Approximate values from a learned model (not calculations).

Q: What does ML-r2SCAN+rVV10 give for Bi2S [P-3m1]?
A: The elastic shear modulus is 18 GPa.

Q: What does ML-r2SCAN give for K<sub>2</sub>As<sub>3</sub>P<sub>3</sub>O<sub>16</sub> [P-3, no. 147]?
A: The elastic shear modulus is 40 GPa.